Estimated by a model fitted to DFT

Task: estimate the ML-HSE06 result for the Al_Hf-K_i pair in HfZrO4 (Pc) (an ordered alloy).
Answer: association energy for Al_Hf(0) + K_i(+1) → Al_Hf–K_i(+1) 0.61 eV

Q: What does surrogate HSE06 give for Mg on Si's site next to interstitial H in orthorhombic Si2N2O?
A: The energy released by the reaction Mg_Si(-2) + H_i(-1) → Mg_Si–H_i(-3) is -0.94 eV.

Q: What does ML-HSE06 give for a nearest-neighbor pair of a K_i interstitial and substitutional C on the Ga sublattice in wurtzite GaN?
A: The fixed-charge binding energy for C_Ga(+1) + K_i(+1) → C_Ga–K_i(+2) is 0.29 eV.

Task: estimate the ML-HSE06 result for a complex of beryllium at a magnesium site and zirconium at a magnesium site in rock-salt MgO.
Answer: complex binding energy, Be_Mg(0) + Zr_Mg(+2) → Be_Mg–Zr_Mg(+2) 0.43 eV

Task: estimate the surrogate HSE06 result for a Li_i interstitial next to interstitial N in silicon.
Answer: equilibrium binding energy at the valence band's top 0.19 eV

Task: estimate the ML-HSE06 result for Al on Hf's site next to B on Hf's site in monoclinic HfO2.
Answer: complex binding energy, Al_Hf(-1) + B_Hf(-2) → Al_Hf–B_Hf(-3) -0.01 eV

Task: estimate the estimated HSE06 result for a complex of Ni substituting for Ge and the Sb-on-Ge substitution at nearest-neighbour separation in zinc-blende SiGe (an ordered alloy).
Answer: binding energy (positive if they attract) (Ni_Ge(0) + Sb_Ge(+1) → Ni_Ge–Sb_Ge(+1)) 0.17 eV

Q: What does surrogate HSE06 give for the 1NN complex of the Li_i defect with Nb occupying one Si site in α-quartz SiO2?
A: The neutral-state association energy is 3.11 eV.

Task: estimate the ML-estimated HSE06 result for a complex of sulfur replacing a silicon atom and scandium in place of one carbon atom in 4H-SiC.
Answer: defect-pair binding energy for S_Si(+2) + Sc_C(0) → S_Si–Sc_C(+2) 1.71 eV

Q: What does ML-predicted HSE06 give for substitutional Zr on the Hf sublattice beside Sr on the Hf site in hafnon, HfSiO4?
A: The energy lowering upon pairing, Sr_Hf(0) + Zr_Hf(0) → Sr_Hf–Zr_Hf(0) is 0.04 eV.

Task: estimate the ML-HSE06 result for substitutional Ta on the Ga site immediately neighbouring the O_i defect in β-Ga2O3 (C2/m).
Answer: binding energy (positive if they attract) (Fermi level at mid-gap) 0.47 eV

Q: What does ML-predicted HSE06 give for a nearest-neighbor pair of interstitial cobalt and molybdenum replacing a lanthanum atom in hexagonal La2O3?
A: The complex binding energy for total charge +2 is 0.52 eV.

Q: What does estimated HSE06 give for an extra C atom between lattice sites and Si occupying one C site on neighbouring sites in diamond (C)?
A: The defect-pair binding energy for Si_C(0) + C_i(0) → Si_C–C_i(0) is 1.21 eV.

Task: estimate the ML-estimated HSE06 result for a nearest-neighbor pair of substitutional S on the O sublattice and Be substituting for Y in cubic Y2O3 (Ia-3).
Answer: binding energy of the neutral pair 2.08 eV

Task: estimate the ML-predicted HSE06 result for the Sn_La-Fe_i pair in rhombohedral LaAlO3.
Answer: association energy for Sn_La(-1) + Fe_i(0) → Sn_La–Fe_i(-1) 0.73 eV

Task: estimate the surrogate HSE06 result for As at a site normally held by O with substitutional Ag on the Zr site as its nearest neighbour in monoclinic ZrO2 (P21/c).
Answer: binding energy (attraction positive) for Ag_Zr(-3) + As_O(+3) → Ag_Zr–As_O(0) 3.43 eV

Q: What does estimated HSE06 give for C on O's site next to S on O's site in cubic Sc2O3?
A: The charge-conserving binding energy for C_O(-2) + S_O(0) → C_O–S_O(-2) is 0.3 eV.

Q: What does estimated HSE06 give for a single K atom replacing Ga paired with Li substituting for Ga at nearest-neighbour distance in zinc-blende GaP (F-43m)?
A: The pair binding energy (K_Ga(0) + Li_Ga(-1) → K_Ga–Li_Ga(-1)) is 0.99 eV.

Task: estimate the ML-HSE06 result for C at a site normally held by Ge paired with the V_O defect at nearest-neighbour distance in rutile GeO2.
Answer: complex binding energy with E_F at the valence band's top 1.34 eV

Task: estimate the ML-estimated HSE06 result for Co at an interstitial site directly beside a single Co interstitial in germanium.
Answer: binding energy in the neutral charge state 0 eV

Task: estimate the ML-HSE06 result for the Mg_Al-Mn_Al complex in w-AlN.
Answer: binding energy (attraction positive) for Mg_Al(-1) + Mn_Al(+1) → Mg_Al–Mn_Al(0) 0.68 eV

Task: estimate the surrogate HSE06 result for the B_Si-C_N complex in beta-Si3N4.
Answer: neutral binding energy 1.9 eV

Q: What does surrogate HSE06 give for a nearest-neighbor pair of iron substituting for zinc and carbon substituting for oxygen in wurtzite ZnO (P63mc)?
A: The binding energy of the 0 complex is 1.22 eV.

Task: estimate the surrogate HSE06 result for Si on Zn's site next to Sn on In's site in InGaZnO4 (P2/m) (an ordered alloy).
Answer: binding energy (positive if they attract) (Si_Zn(+2) + Sn_In(+1) → Si_Zn–Sn_In(+3)) -0.65 eV